Neural-network predictions for materials that may not exist (not first-principles results)

| Compound | Space group | Method | Estimated bandgap energy [eV] |
|---|---|---|---|
| La2Cr6RhN6 | Immm | ML-r2SCAN | 0.00 |
| Sr2MoF8 | C2/m | ML-r²SCAN+U | 2.12 |
| AuGaS2 | Fdd2 | ML-r2SCAN | 2.06 |
| FeCuBaO₃ | Cmce | ML-r2SCAN | 1.24 |